Within ML-DFT-HSE06, KNaCdSnS4 (I-4) is found to have an estimated band gap of 3.0 eV.

ordered PrB2O4I0.5Cl0.5 (P1) was studied in ML-DFT-HSE06 (remark: 4f levels left out), where its estimated band gap equals 4.6 eV.

Within ML-DFT-HSE06, Ba7Nb(BO3)6 (R-3) is found to have an estimated band gap of 2.1 eV.

MgNbN2 (P63/mmc) was studied in ML-DFT-HSE06, where its estimated band gap equals 0.0 eV.

Ca7Ge2Te3 (C2/m) was studied in ML-DFT-HSE06, where its estimated band gap equals 0.8 eV.

Pt3P7 (P1) was studied in ML-DFT-HSE06, where its estimated band gap equals 0.9 eV.

Mg3MnVCr3N4 (Cm) was studied in ML-DFT-HSE06, where its estimated band gap equals 0.0 eV.

Within ML-DD-r²SCANH with spin-orbit coupling, AgAs3O8 (Ibam) is found to have an estimated band gap of 3.2 eV.